crystal & symmetry & theory & remark & result \\
\hline
holmium nickel borocarbide & I4/mmm, tetragonal & ML-r2SCAN & - & ε_2^inter(1.25 eV) 16.9 \\
Bi (0001) on a MgGa₂O₄ (001) (spinel type) substrate & - & ML-r²SCAN+rVV10 & this method failed a lab check & work of adhesion (lesser of the work of separation and twice the metal surface energy) 0.348 J/m2 \\